Estimates, from a fitted model

Columns: ML-estimated hardness [GPa]; ML-estimated tensile modulus [GPa]; ML-estimated average atomic volume [Å³]; ML-estimated Debye characteristic temperature [kelvins]
BaSmAgO3 is 4.86 95 18.0 276
Ru2C is 10.3 319 11.2 477
Ba0.4Sr0.6Pb3 is 0.93 46.5 32 130
Cr0.65Co1.35SiFe is 8.4 270 11.2 496
Pd0.28Ru0.72 is 2.88 352 13.9 466
Ge2.1Si0.9Os2 is 9.8 258 14.8 372
HoRh3Si is 6.0 209 15.5 348
Pr0.0425Nd0.8075Fe4Sb12 is 4.38 134 22 301
Eu3Fe3Cu3Rh4Se15 is 2.44 69 20 210
Ni0.96Pd0.04 is 1.23 212 11.1 449
Y0.99Ca0.01CrO3 is 13.5 260 10.9 600
cubic Co2YNbO6 (Fm-3m) is 8.6 179 11.3 478
NdCu5Si is 6.0 135 14.8 330
Ba5S4 is 1.66 49.6 33 210
HfO is 16.2 314 12.1 419
PdSmCuS3 is 3.04 78 19.4 268
TaTbVNiW is 6.2 147 17.3 242
EuAl6 is 3.72 94 21 384
CsSr3DySnS7 is 2.80 59 26 242
Sb3Cu2 is 3.33 82 22 238
Y3Zr4Ni2Ag3Ir9 is 7.3 171 17.4 247
YNi6 is 4.84 191 13.3 409
monoclinic InP2 (C2/m) is 4.78 82 21 294
hexagonal GdTi6Sn6 (P6/mmm) is 4.93 152 20 348
Sr5MgCrPS10 is 3.08 63 24 293
Ce0.95Hf0.05O2 is 8.7 218 13.3 449
HfPbSO6 is 3.18 93 13.7 303
Ti1.5Ni2Sn1.5 is 7.0 169 15.8 355
K2Ba2Si2O7 is 4.29 72 16.5 337
CrSiAs4Rh3 is 7.6 180 15.9 350
V0.11Nb0.89C is 32.6 484 10.9 782
Sc2Pd2CIr4 is 7.8 253 14.3 282